orthorhombic Ti3Hf4O (Cmmm)
functional: ML-r2SCAN
Debye temperature: 327 K

rhombohedral Rb8HBr3I4 (R-3m)
functional: ML-r2SCAN+rVV10
distance to the next valence band: 1.237 eV

monoclinic RhYSrAs2 (C2/m)
functional: ML-r2SCAN
rms Fermi velocity: 3.65 ×10⁵ m/s

rhombohedral RhLaN2 (R-3m)
functional: ML-r2SCAN
net moment: 0.000 μB/atom

BaThN2 (R-3m)
functional: ML-r2SCAN
r2SCAN gap without the coupling: 0.55 eV

trigonal Ti6CB (P-31c)
functional: ML-PBEsol
states at Fermi level: 0.98 per eV per atom

CuTa3O9 (Cc)
functional: ML-r2SCAN
log moment slope with log volume: 0.19

cubic Au2Co (Pm-3m)
functional: ML-r2SCAN
interband ε2 (0.5 eV): 73

V4GaC2S (P-6m2)
functional: ML-r2SCAN
daylight through a 10 nm film: 25.8 %

InTa3V8 (P3m1)
functional: ML-r2SCAN
reflectance (dip in reflectance): 57.3 %

La2Sc4GaSn (P4/mbm)
functional: ML-r2SCAN
interband ε2 (0.75 eV): 37.2

rhombohedral HfIrBa6 (R-3)
functional: ML-r2SCAN
rms Fermi velocity: 2.23 ×10⁵ m/s

orthorhombic GaAuBaSe3 (C2221)
functional: ML-r2SCAN
distance to the next valence band: 0.384 eV

monoclinic Ga6Sb4AsP (Cc)
functional: ML-r2SCAN+rVV10 shifted to the HSE06 gap
estimated onset above band gap: 0.120 eV

Y8Si3NS4 (R-3m)
functional: ML-r2SCAN
remark: probably metallic, and in good metals electrons carry most of the heat
minimum lattice thermal conductivity: 0.94 W/(m K)

Ba3HfZr2N6 (C2/m)
functional: ML-r2SCAN+SOC
conduction spin splitting: 0.0 meV